Surrogate-model predictions.

compound  space group  case  functional  result
Sr2O3  No. 114  vacancy-mediated strontium self-diffusion, ion charge: 3, path: the easiest  ML-r2SCAN on a learned potential's paths  barrier height for migration 1.05 eV
CoAl (110) in contact with Si3N4 (0001) (β-silicon nitride structure)  -  -  ML-r2SCAN+rVV10 with HSE06 band edges  electron barrier height 3.83 eV